This document contains no calculations or measurements, only machine-learned estimates of what each named method would give. Some random noise has been added.

The surrogate r²SCAN prediction for the work of adhesion (energy per area to part the interface into relaxed surfaces, leaving the impurity where the energy is lower) of Ag(111) on HfO2(111) (baddeleyite structure) with 4.1e14 atoms/cm² of fluorine trapped beneath the film (remark: not checked against measurements) is about 1.2 J m-2.
Property: binding energy (positive if they attract) (between neutral defects); system: Be on Sr's site next to interstitial Ti in tetragonal SrTiO3 (I4/mcm); surrogate HSE value: 3.5 eV.
For a system consisting of the Hf–Zr complex (Hf_i–Zr_i) in Ge, the surrogate HSE binding energy (positive if they attract) (between neutral defects) is 1.82 eV.
We consider the (V_{Cd}–B_{Cd}) defect complex in cubic CdTe, for which the surrogate HSE Eb (energy released on pairing) for neutral pair from neutral constituents is 1.41 eV.
With surrogate HSE, the complex binding energy (neutral pair from neutral constituents, energy cost of separating the pair) for the (B<sub>i</sub>–Ni<sub>W</sub>) defect complex in 2H-tungsten(IV) sulfide is 3.5 eV.
At the surrogate r²SCAN level, the energy of segregation (dopant at the optimal interface site minus dopant in the semiconductor) for La on SiGe(110) with boron at an interstitial site at the interface (remark: an idealized interface) is -3.52 eV.
For the interfacial segregation energy (energy at the preferred interface site, taking the semiconductor interior as zero) for the arsenic-on-Ge substitution placed at the amorphous SiO2-on-Ge(100) interface (remark: an idealized interface; a learned potential made the glass), the surrogate r²SCAN value is -0.68 eV.
Next is a layer of W(110) on a substrate of ZrN(001) (rock salt structure) with carbon at an areal density of 7.2 nm^-2 sandwiched between them (remark: this method has passed no lab check, and failed one on pairs that react), where surrogate r²SCAN+rVV10 puts the relaxed separation energy per unit area at 3.5 J m-2.
Surrogate HSE | the first-neighbour pair formed by the lithium-on-Mo substitution and one iron atom adsorbed on the sheet in 1L MoS2 (remark: all defects neutral) | pairwise binding energy | 4.46 eV
The surrogate HSE functional places the complex binding energy (neutral defects, isolated defects minus complex) for a vacancy of Ga next to Sb on As's site in zinc-blende GaAs (F-43m) at 0.4 eV.
As for the Au(111)/Sc2O3(110) (bixbyite structure) interface after the addition of oxygen at 2/3 monolayer coverage (remark: not checked against measurements), the relaxed film-substrate work of separation with surrogate r²SCAN comes out at 1.3 J m-2.
The value we adopt for the surrogate HSE E_bind (> 0 is attractive) for neutral defects of a Sr-on-Si substitution complexed with the Fe interstitial in 4H-SiC is 3.0 eV.
For the complex formed by a substitutional silver impurity at the hafnium site and a substitutional barium impurity at the silicon site in hafnon (hafnium(IV) silicate), the Eb (neutral pair from neutral constituents, positive if bound) expected from surrogate HSE is 0.78 eV.
Within surrogate r²SCAN, the interfacial work of separation (both surfaces relaxed, impurity retained by the one that binds it more strongly) for Mo(110) on NbB(010) (CrB structure) with 1.2e15 oxygen atoms per square centimetre where the two meet (remark: not checked against measurements) comes to 3.1 J m-2.
The E_b (positive if bound) for neutral defects that surrogate HSE assigns to the O-Pt pair (O_P–Pt_Ga) in GaP is 0.63 eV.
